Estimates for ideal, clean interfaces

LiPd(101̄0) [P6̄m2]/Cu₂CdGeTe₄(001) [I4̄2m]; ML-r2SCAN+rVV10 (remark: this method failed a lab check: work of separation); ideal work of separation: 1.6 J/m2
CoPt(001) [P4/mmm]/CaSnO₃(101̄4) [R3̄]; ML-r2SCAN+rVV10 (remark: this method failed a lab check: work of separation); ideal work of separation: 1.99 J/m2
Pa(101) [I4/mmm]/Ba₂HfS₄(001) [I4/mmm]; ML-r2SCAN+rVV10 (remark: this method failed a lab check: work of separation); ideal work of separation: 1.2 J/m2
NiGe(001) [Pnma]/CdS(112̄0) [P6₃mc]; ML-r2SCAN+rVV10 (remark: this method failed a lab check: work of separation); ideal work of separation: 0.79 J/m2
SrCaSi(001) [Pnma]/KTbS₂(101̄1) [R3̄m]; ML-r2SCAN+rVV10; ideal work of separation: 0.9 J/m2
InAs(110) [F4̄3m]/Sb₂Te₃(0001) [R3̄m]; ML-r2SCAN+rVV10; ideal work of separation: 0.23 J/m2
CdCl₂(0001) [R3̄m]/BaF₂(111) [Fm3̄m]; ML-r2SCAN+rVV10; ideal work of separation: 0.22 J/m2
TiB₂(0001) [P6/mmm]/LaMg₃(100) [Fm3̄m]; ML-r2SCAN+rVV10; ideal work of separation: 3.33 J/m2
ZrCl₂(0001) [R3m]/BaTiF₆(011̄2) [R3̄m]; ML-r2SCAN+rVV10; ideal work of separation: 0.23 J/m2
RuAl(111) [Pm3̄m]/ScCl₃(0001) [R3̄]; ML-r2SCAN+rVV10 (remark: this method failed a lab check: work of separation); ideal work of separation: 0.58 J/m2
Ibam Ti6Ge5(010) on Fd-3m ZrW2(110); ML-r2SCAN+rVV10; ideal work of separation: 4.87 J/m2
Ni₂Si(001) [Pnma]/Ge₂As₂Te₅(0001) [P3̄m1]; ML-r2SCAN+rVV10 (remark: this method failed a lab check: work of separation); ideal work of separation: 1.3 J/m2
Ta₂C(011̄1) [P3̄m1]/Ti₃Al(0001) [P6₃/mmc]; ML-r2SCAN+rVV10; ideal work of separation: 4.03 J/m2
Ba(110)/Al-terminated AlB₂(0001) (aluminium diboride structure) interface; ML-r2SCAN+rVV10 (remark: this method has passed no lab check, and failed one on pairs that react); ideal work of separation: 1.49 J/m2
TiB₂(101̄1) [P6/mmm]/VP(101̄0) [P6₃/mmc]; ML-r2SCAN+rVV10; ideal work of separation: 2.8 J/m2
Tl(0001)/GeO₂(100) (rutile structure) interface; ML-r2SCAN+rVV10 (remark: this method failed a lab check: a work of adhesion's change between two substrates); ideal work of separation: 0.58 J/m2
P63/mmc Tl(10-10) on Fm-3m CaF2(111); ML-r2SCAN+rVV10 (remark: this method failed a lab check: work of separation); ideal work of separation: 0.29 J/m2
Cmcm CaAg(001) on P63/mmc Ti3Al(0001); ML-r2SCAN+rVV10; ideal work of separation: 2.15 J/m2
NdCd(100) [Pm3̄m]/Cu₃Sn(001) [Pmmn]; ML-r2SCAN+rVV10; ideal work of separation: 2.39 J/m2
Sr(001)/SiO₂(110) (rutile structure) interface; ML-r2SCAN+rVV10 (remark: this method failed a lab check: a work of adhesion's change between two substrates); ideal work of separation: 1.33 J/m2
Ni(111)/Na₂O(110) (antifluorite structure) interface; ML-r2SCAN+rVV10 (remark: this method failed a lab check: a work of adhesion's change between two substrates); ideal work of separation: 1.3 J/m2
Sn(110) [I4₁/amd]/KNdS₂(0001) [R3̄m]; ML-r2SCAN+rVV10 (remark: this method failed a lab check: work of separation); ideal work of separation: 0.35 J/m2
P21/m TiS3(10-1) on P213 RuSi(110); ML-r2SCAN+rVV10; ideal work of separation: 1.39 J/m2
Ir(110) [Fm3̄m]/Co₂FeSi(111) [Fm3̄m]; ML-r2SCAN+rVV10; ideal work of separation: 5.5 J/m2
I41/amd Sn(110) on C2/m Sr2Ru3O10(100); ML-r2SCAN+rVV10; ideal work of separation: 1.68 J/m2
ZrIr₃(100) [Pm3̄m]/TaC(100) [Fm3̄m]; ML-r2SCAN+rVV10; ideal work of separation: 3.97 J/m2
MoSe₂(0001) [P6₃/mmc]/ZrOS(110) [P2₁3]; ML-r2SCAN+rVV10; ideal work of separation: 0.29 J/m2
Pm(0001) [P6₃/mmc]/TiC(100) [Fm3̄m]; ML-r2SCAN+rVV10; ideal work of separation: 2.64 J/m2
P63/mmc C(0001) on P63/mmc Ti2GaN(0001); ML-r2SCAN+rVV10; ideal work of separation: 2.18 J/m2
YPt₃(100) [Pm3̄m]/RbLaSe₂(101̄4) [R3̄m]; ML-r2SCAN+rVV10 (remark: this method failed a lab check: work of separation); ideal work of separation: 1.4 J/m2
SrMg(111) [Pm3̄m]/ThSe(100) [Fm3̄m]; ML-r2SCAN+rVV10; ideal work of separation: 0.88 J/m2
WC(101̄0) [P6̄m2]/ZrGe(110) [Pnma]; ML-r2SCAN+rVV10; ideal work of separation: 2.89 J/m2